1. SrYGaS4 (P21/m), (001) surface: ML-r2SCAN+rVV10 specific surface energy 0.61 J/m2
2. ordered Rb₁.₅Li₀.₅SeO₄ (No. 194): ML-r2SCAN conduction-band effective mass 0.59 m_0
3. ZrH/Ga₂AsSb (001): ML-r2SCAN γ_int -0.38 J/m2
4. Zr₁₂ZnGa₃ (No. 123): ML-r2SCAN predicted band gap 0.00 eV